Compound	Space group	Case	Method	Remark	Result
rhombohedral Ga2MgSe2S2	R-3m	missing Mg atom, at the chemical potential limit most favorable to the defect	ML-r²SCAN+rVV10 with HSE06 band edges	further charges may be stable	energy of defect formation with the Fermi level at the gap centre 2.33 eV
hexagonal GaN	P6_3mc	Pd interstitial	an ML model of the study of a defect (r²SCAN, against HSE06's band edges)	further charges may be stable	defect formation energy at mid-gap under the most favorable growth conditions 7.29 eV
monoclinic ZnBa2O3	C2/c	H interstitial	an ML model of the study of a defect (r²SCAN, against HSE06's band edges)	further charges may be stable	defect formation energy at mid-gap under the most favorable growth conditions 0.88 eV
BaB2Se4	Cccm	Ba vacancy, in the growth that favours it most	ML-r²SCAN+rVV10 with HSE06 band edges	further charges may be stable	energy of defect formation with the Fermi level at the gap centre 0.94 eV
tetragonal Ga2ZnS4	I-4	Cr-for-Zn substitution, at the chemical potential limit most favorable to the defect	ML-r²SCAN with HSE06 band edges	further charges may be stable	energy of defect formation with the Fermi level at the gap centre 0.92 eV
tetragonal In3Ru	P4_2/mnm	Tb-for-In substitution, at the chemical potential limit most favorable to the defect	ML-r²SCAN with HSE06 band edges	further charges may be stable	energy of defect formation with the Fermi level at the gap centre 1.14 eV
AlIn7As7P	Pna21	In vacancy, in the growth that favours it most	ML-r²SCAN with HSE06 band edges	further charges may be stable	energy of defect formation with the Fermi level at the gap centre 2.57 eV
tetragonal Li8Te2SeS	I4/mmm	missing Se atom, at the chemical potential limit most favorable to the defect	ML-r²SCAN with HSE06 band edges	further charges may be stable	energy of defect formation with the Fermi level at the gap centre 0.53 eV